Machine-learning estimates, not calculations

According to ML-predicted r²SCAN+rVV10, P63/mmc PdTe(0001) on Cmcm CaSO4(001) (remark: this method failed a lab check: work of separation) has a separation work of 0.28 J m-2.
According to ML-predicted r²SCAN+rVV10, the P4_2/mnm iridium oxide (101)/Fm-3m lead (110) interface has a separation work of 1.84 J m-2.
At the ML-predicted r²SCAN+rVV10 level, P-3m1 Ni2In3(0001) on Fm-3m CeO2(111) (remark: this method failed a lab check: work of separation) shows a separation work of 0.92 J m-2.
According to ML-predicted r²SCAN+rVV10, a cadmium (0001) coating on beryllium oxide (11−20) (wurtzite type) (remark: this method failed a lab check: a work of adhesion's change between two substrates) has an ideal work of separation (W_sep) of 0.35 J m-2.
According to ML-predicted r²SCAN+rVV10, Pm-3m ZrRu(100) on Fm-3m Ca(111) has a separation work of 2.94 J m-2.
At the ML-predicted r²SCAN+rVV10 level, the Pmmn ruthenium diboride (110)/Fm-3m sodium chloride (100) interface (remark: this method failed a lab check: work of separation) shows a separation work of 0.48 J m-2.
According to ML-predicted r²SCAN+rVV10, the Pm-3m LaPb3 (100)/Pnma palladium monosilicide (101) interface has a separation work of 1.96 J m-2.
According to ML-predicted r²SCAN+rVV10, P4/nmm CaHCl(001) on P-3m1 CaZn2P2(10-11) has a separation work of 0.3 J m-2.
According to ML-predicted r²SCAN+rVV10, the Fm-3m cobalt (100)/P6_3mc cadmium selenide (10-10) interface (remark: this method failed a lab check: work of separation) has a separation work of 1.5 J m-2.
At the ML-predicted r²SCAN+rVV10 level, a titanium aluminide (101) coating on cobalt monosilicide (001) (FeSi type) (remark: this method has passed no lab check, and failed one on pairs that react) shows an ideal work of separation (W_sep) of 3.74 J m-2.
According to ML-predicted r²SCAN+rVV10, the I4/mcm titanium diantimonide (110)/Fd-3m LaPt2 (111) interface has a separation work of 2.9 J m-2.
According to ML-predicted r²SCAN+rVV10, the C2/c Cu6Sn5 (100)/C2/m cobalt monogermanide (100) interface has a separation work of 2.22 J m-2.
According to ML-predicted r²SCAN+rVV10, the Pm-3m Ti3AlN (100)/P2_1/m hafnium tritelluride (001) interface has a separation work of 1.57 J m-2.
According to ML-predicted r²SCAN+rVV10, a rhenium (0001) coating on lead tungstate (101) (scheelite type) (remark: this method failed a lab check: a work of adhesion's change between two substrates) has an ideal work of separation (W_sep) of 0.81 J m-2.
At the ML-predicted r²SCAN+rVV10 level, the I4/mmm titanium hydride (101)/Pm-3m ErMg (111) interface shows a separation work of 2.13 J m-2.
At the ML-predicted r²SCAN+rVV10 level, the I4mm PZT 50/50 (110) [perovskite (100)]/R-3m RbErO2 (0001) interface shows a separation work of 0.41 J m-2.
At the ML-predicted r²SCAN+rVV10 level, Pm-3m ZrRh3(110) on Fm-3m LaSb(100) shows a separation work of 2.74 J m-2.
According to ML-predicted r²SCAN+rVV10, the R-3m B13C2 (0001)/Pm-3m ScPd3 (111) interface has a separation work of 4.17 J m-2.
At the ML-predicted r²SCAN+rVV10 level, the Pm-3m PrCd (100)/R-3m PtTe (0001) interface shows a separation work of 1.94 J m-2.
At the ML-predicted r²SCAN+rVV10 level, the Pm-3m LaMg (110)/Pnnm ruthenium diarsenide (001) interface (remark: this method failed a lab check: work of separation) shows a separation work of 3.11 J m-2.
According to ML-predicted r²SCAN+rVV10, the P-6m2 niobium nitride (10-10)/F-43m indium arsenide (110) interface (remark: this method failed a lab check: work of separation) has a separation work of 0.69 J m-2.
According to ML-predicted r²SCAN+rVV10, Fd-3m ScNi2(111) on P21/c XeF3(10-1) (remark: this method failed a lab check: work of separation) has a separation work of 8.26 J m-2.
At the ML-predicted r²SCAN+rVV10 level, the P6_3/mmc tungsten disulfide (0001)/Pnma neodymium scandate (100) interface shows a separation work of 0.49 J m-2.
According to ML-predicted r²SCAN+rVV10, the P-6m2 molybdenum monocarbide (10-10)/Fm-3m holmium monosulfide (100) interface has a separation work of 2.15 J m-2.